# Approximate values from a learned model for real and hypothetical materials (not calculations)

[ML-r2SCAN+rVV10] CsNa₂InI₆ in R3: hole effective mass mh* = 4.7 m_e
[ML-r2SCAN+rVV10] C28H28CoN2O12 in P-1: hole effective mass mh* = 21.0 m_e
[ML-r2SCAN+rVV10] Rb₇TlGe₄Cl₁₆ in Cm: hole effective mass mh* = 0.40 m_e
[ML-r2SCAN+rVV10] TlCdBr₂F in P2₁/m: hole effective mass mh* = 1.69 m_e
[ML-r2SCAN+rVV10] CsTlSe in P4/nmm: hole effective mass mh* = 0.96 m_e
[ML-r2SCAN meta-GGA] Ba4Bi2O9 in P-1: hole effective mass mh* = 8.3 m_e
[ML-r2SCAN meta-GGA] Y₄NiO₇ in C2/m: hole effective mass mh* = 2.00 m_e
[ML-r2SCAN meta-GGA] Na₈Cu₂H₆Au₃Cl₉ in Cmce: hole effective mass mh* = 3.8 m_e